Task: estimate the ML-r2SCAN+rVV10 result for non-crystalline Si30Te48Se22 (remark: a learned potential made the glass).
Answer: density 4.12 g/cm³

Task: estimate the ML-r²SCAN result for IrMo9 (space group P4/m).
Answer: bulk modulus 281 GPa

Task: estimate the ML-HSE06 + spin-orbit coupling result for In0.375Ga0.625P/Al0.3125Ga0.6875As on GaAs(001) (remark: this method failed a lab check).
Answer: hole barrier from the first layer into the second -0.26 eV

Task: estimate the ML-r²SCAN result for Ca2RhSi (space group P21/m).
Answer: shear modulus 22.5 GPa

Task: estimate the ML-r²SCAN result for ZrSi2/GaN(10-10).
Answer: interface energy 0.76 J/m²

Task: estimate the ML-r²SCAN result for the Y3Al–amorphous HfO2 interface, with 2 interfacial O atoms per nm² (remark: a learned potential made the glass).
Answer: unrelaxed work of separation 3.88 J/m²

Q: What does ML-r2SCAN+rVV10 with HSE06 band edges give for P-3m1 MgI2(0001) on P-3m1 MgAl2C2(0001)?
A: The valence offset (film less substrate) is -2.71 eV.

Task: estimate the ML-r²SCAN result for H solute in Al at 850 K.
Answer: free energy of segregation to grain boundaries -0.18 eV